Estimated by a model fitted to DFT

Tl(0001) on PtSi(210) (MnP structure) by estimated r2SCAN+rVV10 (remark: this method has passed no lab check, and failed one on pairs that react) -> work of separation W_sep 1.33 J/m²